Values estimated by a neural network for materials that may not exist (not first-principles results).

Compound & Symmetry & Method & Predicted band gap E$_g$ [eV] \\
\hline
Ag$_3$VS$_4$ & P$\bar{4}$3m & ML-DD-r²SCANH with spin-orbit coupling & 2.21 \\